Learned estimates of DFT results for materials that may not exist.

Compound  Symmetry  Theory  Remark  Result
amorphous Al<sub>2</sub>O<sub>3</sub>-Y<sub>2</sub>O<sub>3</sub>-SiO<sub>2</sub> (molar ratio 40.2:23.8:36.1)  -  an ML model of a learned potential  -  density 3.5 g/cm³
CaSc<sub>2</sub>Te<sub>4</sub>  #62  ML-HSE  -  electronic permittivity 9
In0.0625Al0.625Ga0.3125As0.9375P0.0625/In0.5Al0.5As on InP(001)  -  ML-HSE06 + spin-orbit coupling  this method failed a lab check  electron barrier from the first layer into the second -0.2 eV
In<sub>0.75</sub>Ga<sub>0.25</sub>As<sub>0.75</sub>Sb<sub>0.25</sub>/CdSSe (43.75% Se) interface, (001) orientation, at the in-plane lattice constant of InP  -  ML-HSE06 + spin-orbit coupling  this method failed a lab check  hole barrier from the first layer into the second 1.4 eV
Sc<sub>3</sub>Mn<sub>3</sub>PtN<sub>7</sub>(10-14)  #166  an ML model of the study of adsorption in HSE06+D4 (starting from r2SCAN's structures)  -  adsorption energy of CO by HSE06+D4 -1.6 eV
InAs0.1875P0.8125/In0.1875Al0.3125Ga0.5As on GaSb(001)  -  ML-HSE06 + spin-orbit coupling  this method failed a lab check  electron barrier from the first layer into the second 0.1 eV
tetragonal GeO<sub>2</sub>(110)/BeO(11-20) heterointerface  -  ML-r2SCAN+rVV10 with HSE06 band edges  -  valence offset (film less substrate) -0.4 eV
Bi4O4ICl3  P4mm  ML-HSE  -  electronic permittivity 5.8
Ag<sub>5</sub>Sn<sub>2</sub>Se<sub>7</sub>(20-1)  #5  ML-r2SCAN+rVV10  -  work function 5.6 eV
Au3(O2)4(PO4)2  C2/m  ML-HSE  -  estimated band gap 1.0 eV
amorphous Y<sub>2</sub>O<sub>3</sub>-SiO<sub>2</sub>-Al<sub>2</sub>O<sub>3</sub> (molar ratio 50:38.7:11.3)  -  ML-HSE  a learned potential made the glass  estimated gap with tail states 5.4 eV
Sn<sub>4</sub>Se<sub>3</sub>S(110)  #31  ML-r²SCAN  -  surface energy 0.2 J/m2
GaAsSb (75% Sb)/Zn<sub>0.75</sub>Cd<sub>0.25</sub>S<sub>0.375</sub>Se<sub>0.625</sub> interface, (001) orientation, at the in-plane lattice constant of GaAs  -  ML-HSE06 + spin-orbit coupling  this method failed a lab check  hole barrier from the first layer into the second 1.9 eV
La<sub>5</sub>BiSb<sub>4</sub>  #115  ML-r2SCAN+rVV10  -  formation energy -1.5 eV/atom
Ga<sub>8</sub>C(010)  #42  ML-r²SCAN  -  work function 4.3 eV
SnTa2O6  R3m  ML-HSE  -  electronic permittivity 5.0